Estimated by a model fitted to DFT

TiSb2(101) with an In(101) overlayer by ML-estimated r²SCAN+rVV10 → work of separation per unit area 1.26 J/m²
Sr(10-11) with an Ag(100) overlayer by ML-estimated r²SCAN+rVV10 → work of separation per unit area 1.53 J/m²